These calculated values have been blurred a little, so none is exact

Q: What does approximate hybrid DFT (HSE06) give for the Ti_Al-Y_Al associate in wurtzite AlN?
A: The binding energy (isolated defects minus complex) for neutral defects is -0.18 eV.

Q: What does approximate hybrid DFT (HSE06) give for the In_Ga-Zn_Ga associate in ZB GaAs?
A: The binding energy (isolated defects minus complex) for (In_Ga-Zn_Ga)′ formed from In_Ga^× + Zn_Ga′ is -0.31 eV.

Task: estimate the approximate hybrid DFT (HSE06) result for the N_O-N_O associate in α-quartz SiO2 (P3221, No. 154) (remark: the host may rearrange around N_O–N_O(0); N_O–N_O(0) may not be converged).
Answer: binding energy (isolated defects minus complex) for neutral defects 0.99 eV

Task: estimate the approximate hybrid DFT (HSE06) result for the N_O-Si_Hf associate in ferroelectric orthorhombic HfO2.
Answer: binding energy (isolated defects minus complex) for (N_O-Si_Hf)^• formed from N_O^• + Si_Hf^× 1.44 eV

Task: estimate the approximate hybrid DFT (HSE06) result for the Ca_Ga-H_i associate in wurtzite GaN (P63mc, No. 186).
Answer: binding energy (isolated defects minus complex) for (Ca_Ga-H_i)^• formed from Ca_Ga^× + H_i^• 1.25 eV

Q: What does approximate hybrid DFT (HSE06) give for the Se_Si-O_i associate in diamond cubic Si (Fd-3m, No. 227)?
A: The binding energy (isolated defects minus complex) for (Se_Si-O_i)^•• formed from Se_Si^•• + O_i^× is 0.06 eV.

Q: What does approximate hybrid DFT (HSE06) give for the N_O-S_O associate in beta-Ga2O3 (C2/m, No. 12)?
A: The binding energy (isolated defects minus complex) for neutral defects is -0.06 eV.

Q: What does approximate hybrid DFT (HSE06) give for the F_O-V_Hf associate in hafnon (HfSiO4) (remark: F_O–v_Hf(-5) has rearranged away from the named sites; the host may rearrange around F_O–v_Hf(-5); F_O–v_Hf(-5) may not be converged; the host may rearrange around F_O(-1); v_Hf(-4) may not be converged)?
A: The binding energy (isolated defects minus complex) for (F_O-V_Hf)′′′′′ formed from F_O′ + V_Hf′′′′ is -0.47 eV.

Task: estimate the approximate hybrid DFT (HSE06) result for the O_C-V_Si associate in 3C-SiC (F-43m, No. 216) (remark: v_Si can rearrange into a lower defect).
Answer: binding energy (isolated defects minus complex) for (O_C-V_Si)^• formed from O_C^•• + V_Si′ 3.41 eV

Q: What does approximate hybrid DFT (HSE06) give for Ag on Cd's site next to a vacancy of Cd in zinc-blende CdTe (F-43m) (remark: Ag_Cd–v_Cd can rearrange into a lower defect)?
A: The binding energy (isolated defects minus complex) for (Ag_Cd-V_Cd)^× formed from Ag_Cd^× + V_Cd^× is 0.26 eV.

Q: What does approximate hybrid DFT (HSE06) give for the Nb_Ti-H_i associate in anatase TiO2 (I41/amd, No. 141)?
A: The binding energy (isolated defects minus complex) for (Nb_Ti-H_i)^•• formed from Nb_Ti^• + H_i^• is -0.34 eV.

Q: What does approximate hybrid DFT (HSE06) give for Al on Ge's site next to Al on Ge's site in diamond-cubic Ge (Fd-3m) (remark: Al_Ge–Al_Ge(0) may not be converged)?
A: The binding energy (isolated defects minus complex) for (Al_Ge-Al_Ge)^× formed from Al_Ge′ + Al_Ge′ + 2 h⁺ is -0.34 eV.